ML estimates for known or invented materials (not first-principles results):

With ML-HSE06 hybrid DFT, we obtain for CuBe4CoO6 (space group P63/mmc, no. 194) an estimated band gap of 4.0 eV.
Calculations on Mg2CrO4 (space group I41/amd, no. 141) with ML-r2SCAN+U (remark: without LO-TO splitting) yield a highest zone-center phonon frequency of 763 cm⁻¹.
Calculations on a-Al0.52Si0.48OxNy (N/(N+O) = 0.67) with ML-r2SCAN with HSE06's shift (remark: a learned potential made the glass; this method failed a lab check) yield an estimated Tauc gap of 4.7 eV.
Calculations on YHTe (space group P-6m2, no. 187) with ML-r2SCAN meta-GGA yield a mean electron effective mass of 0.4 electron masses.